Estimates, from a fitted model

Table. ML-estimated cell parameter a [Å].
P6_3/mmc YCu1.25In0.75 = 6.51
Ba1 Br6 Li1 Ni1 (P-31c) = 7.18
P6/mmm ErAlLa = 6.292
Ge1 Zr3 (Pm-3n) = 5.741
Fm-3m KI0.31Br0.69 = 6.84
Pm-3m BaLa0.8Ce0.2Fe2O5.91 = 3.976
Ca1 Ge1 Mg1 Pd1 (F-43m) = 7.44
P63 Tb3Fe0.1Ga0.4In1.2S7 = 10.80